According to ML-r2SCAN+rVV10, Hf₂SeS₃ (P-3m1, #164) (at 300 K) has a lattice thermal conductivity κl in the absence of isotopic disorder of 9 W m⁻¹ K⁻¹. According to ML-r2SCAN with hybrid band edges, amorphous Ti0.8P0.2O2.1 on Si (remark: a learned potential made the glass; this method failed a lab check) has a conduction band discontinuity (Ti₀.₈P₀.₂O₂.₁ relative to Si) of 0.4 eV. At the ML-r2SCAN on a learned potential's paths level, La vacancy migration in La₅Ge₃ (P6₃/mcm, #193) (path: the easiest) shows a diffusion energy barrier of 0.7 eV. At the ML-r²SCAN level, dilute-limit Ru incorporation in Ti (P6₃/mmc, #194) shows a solution energy relative to the elemental solute of -0.2 eV. According to ML-r²SCAN, the Al₄Ag₄In(001) surface (I4/mmm, #139) has a vacuum work function of 4.2 eV. According to ML-r²SCAN, a-La₀.₆₃Si₀.₃₃Ti₀.₀₄O₁.₆₈₅ (remark: a learned potential made the glass) has a predicted gap with tail states of 4.1 eV. According to ML-r2SCAN+rVV10, K₇SrSiAg₁₆Sb₇S₃₂ (I-42m, #121) has a valence-band hole effective mass of 0.9 m0. At the ML-r²SCAN level, BiYTeO₆ (P-31c, #163) (remark: without LO-TO splitting) shows a highest-frequency Γ mode without LO–TO splitting of 681 cm^-1.